Ta$_{18}$Nb$_{2}$PbO$_{52}$ (I$\bar{4}$) was studied in ML-DFT (r2SCAN), where its electron effective mass equals 1.15 m_0.
the WMn$_{4}$Pb$_{4}$(110) surface (C2/m) was studied in ML-DFT (r2SCAN), where its work function Φ equals 4.02 eV.
Within ML-r2SCAN+D3, amorphous Ga$_{8}$Ge$_{14}$Te$_{49}$Se$_{29}$ (at.%) (remark: a learned potential made the glass) is found to have an estimated band gap excluding tail states of 1.10 eV.
Within ML-r2SCAN+U, Ba2CuSi2O7 (P-421m) is found to have a rigidity modulus of 40.4 GPa.
Cs$_{2}$ZnZr$_{3}$O$_{2}$F$_{12}$ (Imm2) was studied in ML-PBEsol+U, where its static dielectric constant ε$_{0}$ equals 11.1.
Within ML-r2SCAN+rVV10 with HSE06 band edges, a film of Cu$_{3}$Au(111) on β-YF3-structured YF$_{3}$(001) is found to have an electron barrier height of 4.62 eV.
amorphous W59Hf32N9 was studied in ML-DFT (r2SCAN) (remark: a learned potential made the glass; the modulus is about 15% above a fully relaxed glass's), where its tensile modulus equals 172 GPa.
Within ML-DFT (r2SCAN), an amorphous SiO$_{2}$/HfO$_{2}$ gate stack with HfO_x dipole layer (remark: a learned potential made the glass; this method failed a lab check; the HfO2 is largely crystalline) is found to have a change in threshold voltage of -0.171 V.
Within ML-r2SCAN+rVV10, the RaMg$_{2}$Pt(150) surface (Cmcm) is found to have a surface energy σ of 0.72 J/m².
Within ML-DFT (r2SCAN), LuZnSn$_{2}$ (P4/nmm) is found to have an electron-phonon resistivity at 300 K of 26.0 micro-ohm cm.
Within an ML model of a dielectric-dependent hybrid with spin–orbit coupling, the β-AlGaO$_{3}$–β-AlGa$_{0.75}$In$_{0.25}$O$_{3}$ heterointerface on β-Al$_{0.25}$In$_{0.25}$Ga$_{1.5}$O$_{3}$(010) (remark: this method failed a lab check) is found to have an E$_{v}$(first layer) - E$_{v}$(second layer) of 0.09 eV.
Ca$_{21}$Ti$_{14}$Zn$_{28}$Fe$_{4}$Rh$_{3}$ (P312) was studied in ML-DFT (r2SCAN), where its ħω_p equals 1.66 eV.